Surrogate-model predictions

NdGa2(0001) [P6/mmm] deposited on MgAu(110) [Pm-3m] was studied in estimated r2SCAN+rVV10, where its work of separation equals 2.01 J/m².
P-3m1 Ta2C(01-11) on Fdd2 PdF4(100) was studied in estimated r2SCAN+rVV10 (remark: this method failed a lab check: work of separation), where its work of separation equals 5.85 J/m².